# Machine-learning estimates for real and hypothetical materials

[ML-r2SCAN meta-GGA] Ta4Sc5Ge (space group C2/m, #12), (3 1 -2) facet: E_surf = 1.58 J/m²
[ML-r2SCAN meta-GGA] distrontium silicide (Sr2Si) (space group Pnma, #62), (2 1 0) facet: E_surf = 0.65 J/m²
[ML-r2SCAN meta-GGA] PdP2O7 (space group P21/c), (011) surface: E_surf = 1.05 J/m²
[ML-r2SCAN meta-GGA] Al7Pd5Ba (space group Imm2, #44), (0 1 1) facet: E_surf = 1.15 J/m²